Properties predicted by machine learning for possibly hypothetical materials (not simulated directly)

Sr2RuF8 (C2/m)
functional: ML-hybrid DFT (HSE06)
estimated VBM–CBM gap: 2.91 eV

GaGe2Si4As (I-4)
functional: ML-hybrid DFT (HSE06)
estimated VBM–CBM gap: 1.04 eV

RbKHg2P2 (P-3m1)
functional: ML-hybrid DFT (HSE06)
estimated VBM–CBM gap: 0.38 eV

ScCl3·6H2O (P2_1/c)
functional: ML-hybrid DFT (HSE06)
estimated VBM–CBM gap: 6.47 eV

TaO(PO4) (Pna2_1)
functional: ML-DD-r2SCANH with spin-orbit coupling
estimated VBM–CBM gap: 6.48 eV

HoAl3Cl12 (P3_112)
functional: ML-hybrid DFT (HSE06)
remark: 4f levels left out
estimated VBM–CBM gap: 5.91 eV

Ta5Al2H4 (P3m1)
functional: ML-hybrid DFT (HSE06)
estimated VBM–CBM gap: 0.00 eV

CuInGaS3 (P212121)
functional: ML-hybrid DFT (HSE06)
estimated VBM–CBM gap: 1.54 eV

C10H9P3 (Imm2)
functional: ML-hybrid DFT (HSE06)
estimated VBM–CBM gap: 3.56 eV

ZrAt2 (P3_1)
functional: ML-G₀W₀@HSE06 with spin-orbit coupling
estimated VBM–CBM gap: 0.83 eV

Bi2TeS2 (R-3m)
functional: ML-HSE06+D3
estimated VBM–CBM gap: 1.32 eV

Ba7CaNb4Gd4O24 (P1)
functional: ML-hybrid DFT (HSE06)
estimated VBM–CBM gap: 4.54 eV